Properties predicted by machine learning for possibly hypothetical materials (not calculations).

compound  symmetry  system  theory  result
Ta2Pt3As  P21/m  (11-1) surface  ML-RPBE  E_ads of CO (RPBE) -1.25 eV
CrMn2SbS6(211) surface  #1  -  ML-r2SCAN  E_ads of OH (r2SCAN) 0.04 eV